Gd2Te4O11 (C2/c) by ML-r2SCAN shifted to the HSE06 gap -> refractive index at a wavelength of 589 nm 2.1